crystal & space group & system & theory & remark & result \\
\hline
BiB3O6 & C2/c & - & ML-r2SCANh & - & ε$_∞$ 3.51 \\
monoclinic In$_2$Ag$_2$GeSe$_6$ & Cc & - & ML-r2SCAN & - & electronic part of the relative permittivity at the r²SCAN level 7.49 \\
tetragonal BeMgSe$_2$ & I$\bar{4}$2d & - & ML-r2SCAN+rVV10 & - & bulk modulus K 64 GPa \\
Sr5Ta2O7 & P-1 & - & ML-r2SCAN & - & ε(0) 15.9 \\
orthorhombic HfHg$_2$Se$_3$S & Immm & - & ML-r2SCAN+rVV10 & without LO-TO splitting & top zone-centre optical mode 311 cm-1 \\
monoclinic Mg$_3$Te$_2$S & Cc & $\mathrm{Mg_{i}}$ defect & ML-HSE06 & further charges may be stable & ε(+/0) − E$_v$ 2.90 eV \\
orthorhombic Al$_4$La$_3$Sr$_3$B$_2$O$_{18}$ & Pmmm & - & ML-r2SCAN & - & modulus of rigidity 102 GPa \\
Ag2BeGeTe4 & I-4 & Te vacancy & ML-HSE06 & further charges may be stable & ε(+/0) − E$_v$ 0.11 eV \\